| Formula | Symmetry | System | Theory | Remark | Result |
|---|---|---|---|---|---|
| amorphous (HfO₂)₀.₈₂₇(Ta₂O₅)₀.₀₄₇(ZrO₂)₀.₀₈₄(PbO)₀.₀₄₂ | - | - | ML-r2SCAN with HSE06's shift | a learned potential made the glass; this method failed a lab check | estimated optical band gap (Tauc) 4.9 eV |
| (210) CrIrB surface | Fmmm | - | ML-DFT-r2SCAN | - | E_vac − E_F 4.9 eV |
| (01-15) NaBa₃TaO₆ surface | R-3c | from the bulk band edges | ML-DFT-r2SCAN | - | ionization potential (IP) 3.9 eV |
| amorphous (SiO₂)₀.₆₆₇(La₂O₃)₀.₂₂₇(Al₂O₃)₀.₁₀₇ | - | - | an ML model of a learned potential | - | ρ 3.9 g cm⁻³ |
| TaIr3 on AlGaN2(10-10) | - | - | ML-r2SCAN with HSE06 band edges | this method failed a lab check | Schottky barrier Φ_n 2.0 eV |
| amorphous Si₁₇As₁₉Te₃₄S₃₀ (at.%) | - | - | ML-r2SCAN+rVV10 | a learned potential made the glass | ρ 3.9 g cm⁻³ |
| CuPd (110)/TiSi-ended Ti₅Si₃ (0001) (Mn5Si3 structure) interface | - | - | ML-r2SCAN+rVV10 | this method failed a lab check | interface separation energy 3.9 J m⁻² |
| V₂W₂Ru | I4/mmm | - | ML-DFT-r2SCAN | - | bulk elastic modulus 279 GPa |